## KTaO<sub>3</sub>(110) (Pm-3m) on a ZnCl<sub>2</sub>(010) (Pna2<sub>1</sub>) substrate
ML-r2SCAN+rVV10 results
interface dipole Δ: -1.35 eV

## Au(100) (Fm-3m) on a NaYS<sub>2</sub>(10-14) (R-3m) substrate
ML-r2SCAN+rVV10 results
interface dipole Δ: 1.45 eV